Compound & Space group & System & Method & Close anti-site pair energy [eV] \\
\hline
CaPd5Bi2 & P-3m1, trigonal & one calcium and one bismuth atom with their lattice sites swapped, charge: 0 & ML-DFT-r2SCAN & 0.51 \\
TiV3C4 & Pm-3m, cubic & one titanium and one vanadium atom with their lattice sites swapped, charge: 0 & ML-DFT-r2SCAN & -0.10 \\
LaCuO4 & C2/c, monoclinic & one copper and one lanthanum atom with their lattice sites swapped, charge: 0 & ML-DFT-r2SCAN & 3.65 \\
V7Pd6O21 & R-3, rhombohedral & one palladium and one vanadium atom with their lattice sites swapped, charge: 0 & ML-DFT-r2SCAN & 1.19 \\
In2NAs & I-42d, tetragonal & one arsenic and one nitrogen atom with their lattice sites swapped, charge: 0 & ML-r2SCAN+rVV10 & 2.37 \\
TaFe4Ir6Rh2 & Fd-3m, cubic & one iron and one tantalum atom with their lattice sites swapped, charge: 0 & ML-DFT-r2SCAN & 0.01 \\
IrCu3 & Ama2, orthorhombic & one copper and one iridium atom with their lattice sites swapped, charge: 0 & ML-DFT-r2SCAN & -0.20 \\
Ca2CrRuO6 & P21/c & Cr and Ru on each other's sites, charge: 0 & ML-r2SCAN+U & 0.31 \\